{"formula": "rhombohedral Ir₆La₁₈O₉Sb₁₆Se₂₁", "sg": "R3m", "xc": "ML-r2SCAN+rVV10", "shear modulus [GPa]": 40.5}